# ML estimates for possibly hypothetical materials (not first-principles results)

| Formula | Theory | Predicted Eg(In0.1875Al0.25Ga0.5625Sb) [eV] |
|---|---|---|
| ZnMgTe (31.25% Zn)/In0.1875Al0.25Ga0.5625Sb heterojunction, (001) orientation, at the in-plane lattice constant of GaSb | ML-HSE06+SOC | 0.84 |